Machine-learning estimates, not calculations

| formula | functional | remark | ideal work of separation [J/m²] |
|---|---|---|---|
| Ni(110) deposited on Sr₂Nb₂O₇(010) | surrogate r²SCAN+rVV10 | this method failed a lab check: work of separation | 1.14 |
| ErAs(100) deposited on Na₂S(111) | surrogate r²SCAN+rVV10 | this method failed a lab check: work of separation | 0.49 |
| R-3 Mo3Te4(10-11) on Pm-3m LaPd3(111) | surrogate r²SCAN+rVV10 | - | 1.5 |
| I4/mcm W2B(101) on Pm-3m HoTl(100) | surrogate r²SCAN+rVV10 | - | 3.84 |
| hexagonal NbN(101̄0) deposited on InP(110) | surrogate r²SCAN+rVV10 | this method failed a lab check: work of separation | 0.54 |
| TaB₂(101̄1) deposited on TaSe₃(001) | surrogate r²SCAN+rVV10 | - | 0.92 |
| Ag₃Sn(100) deposited on ZrNi₃(101̄1) | surrogate r²SCAN+rVV10 | - | 3.18 |
| ZnO(112̄0) deposited on Fe₂O₃(011̄2) | surrogate r²SCAN+rVV10 | - | 2.46 |
| FePt(101) deposited on CaGeN₂(100) | surrogate r²SCAN+rVV10 | this method failed a lab check: work of separation | 2.97 |
| PrMg(100) deposited on Pt₂B(0001) | surrogate r²SCAN+rVV10 | - | 3.56 |
| Si₃Ge(112) [diamond structure (110)] deposited on KMgH₃(110) | surrogate r²SCAN+rVV10 | - | 1.63 |
| HfB₁₂(110) deposited on GdAlO₃(001) | surrogate r²SCAN+rVV10 | this method failed a lab check: work of separation | 2.93 |
| P63/mmc Tm(0001) on P63mc Ru7B3(0001) | surrogate r²SCAN+rVV10 | - | 4.75 |
| SrAgP(0001) deposited on NaI(100) | surrogate r²SCAN+rVV10 | - | 0.46 |
| Fm-3m CeO2(111) on F-43m AlAs(111)A | surrogate r²SCAN+rVV10 | - | 2.24 |
| R-3c Ni3C(11-23) on P-3m1 AgScSe2(10-14) | surrogate r²SCAN+rVV10 | this method failed a lab check: work of separation | 1.84 |
| SnO₂(101) deposited on CaCd₂Sb₂(101̄1) | surrogate r²SCAN+rVV10 | - | 1.09 |
| NbIr₃(111) deposited on ScB₁₂(111) | surrogate r²SCAN+rVV10 | - | 5.99 |
| SeO₂(100) deposited on CdP₂(100) | surrogate r²SCAN+rVV10 | - | 0.47 |
| Pd₇Se₄(010) deposited on Bi₂O₂Se(112) | surrogate r²SCAN+rVV10 | this method failed a lab check: work of separation | 1.32 |
| BaPdS₂(110) deposited on MgCl₂(0001) | surrogate r²SCAN+rVV10 | - | 0.23 |
| cubic TaN(100) deposited on LaSF(001) | surrogate r²SCAN+rVV10 | this method failed a lab check: work of separation | 1.17 |
| LaInO₃(001)/Co(0001) interface | surrogate r²SCAN+rVV10 | this method failed a lab check: a work of adhesion's change between two substrates | 1.81 |
| ScAuSn(110) deposited on CuInTe₂(110) | surrogate r²SCAN+rVV10 | - | 1.65 |
| LaSn₃(110) deposited on RbErO₂(101̄4) | surrogate r²SCAN+rVV10 | this method failed a lab check: work of separation | 0.83 |
| Mo(100) deposited on HoHg(100) | surrogate r²SCAN+rVV10 | - | 3.52 |
| Sn(101) deposited on Zn(0001) | surrogate r²SCAN+rVV10 | - | 0.95 |
| Ba₂BiSbO₆(112̄0) deposited on PbS(110) | surrogate r²SCAN+rVV10 | - | 0.6 |
| ThIr₅(0001) deposited on Au(111) | surrogate r²SCAN+rVV10 | - | 3.22 |
| P6/mmm ZrB2(11-20) on I41md NbAs(103) | surrogate r²SCAN+rVV10 | - | 2.41 |
| Ti-terminated Ti₂AlC(0001)/Ru(0001) interface | surrogate r²SCAN+rVV10 | this method has passed no lab check, and failed one on pairs that react | 5.64 |
| AlB₂(101̄1) deposited on Au(111) | surrogate r²SCAN+rVV10 | - | 2.16 |